Formula & Symmetry & Method & Result \\
\hline
Li$_2$FeTiO$_4$ & Cm, No. 8 & ML-r²SCAN+U & hole mass 13.8 m_e \\
K6Lu3AlCl18 & P63/mmc & ML-r²SCAN & hole mass 4.1 m_e \\
Na$_2$Cu$_2$NpTe$_4$ & C2/m, No. 12 & ML-r²SCAN & hole mass 0.81 m_e \\
C$_{11}$H$_{18}$O$_4$ & P2$_1$, No. 4 & ML-r²SCAN+rVV10 & hole mass 12.1 m_e \\
CdFeInTiO$_6$ & Pmn2$_1$, No. 31 & ML-r²SCAN+U & hole mass 4.1 m_e \\
B$_2$Te$_3$ & P4$_1$2$_1$2, No. 92 & ML-r²SCAN+rVV10 & hole mass 0.67 m_e \\
liebenbergite (nickel orthosilicate) & - & ML-r²SCAN+rVV10, averaged at 300 K & mean hole mass 5.2 mₑ \\
Ca$_{11}$W$_2$N$_{10}$ & Cm, No. 8 & ML-r²SCAN & hole mass 3.5 m_e \\
C$_8$H$_{14}$IYO$_2$Eu & P2$_1$, No. 4 & ML-r²SCAN+rVV10 & hole mass 42 m_e \\
CrPSiO$_6$ & P2$_1$/c, No. 14 & ML-r²SCAN+U & hole mass 13.2 m_e \\
Sc$_5$Ag$_3$NF$_{15}$ & R3, No. 146 & ML-r²SCAN & hole mass 16.9 m_e \\
ZnAl$_2$VO$_6$ & C2/c, No. 15 & ML-r²SCAN & hole mass 11.4 m_e \\